# Surrogate-model predictions for known or invented materials

ML-DFT-r2SCAN run on YZrFe3Al (P6_3mc, no. 186) finished: bulk modulus = 106 GPa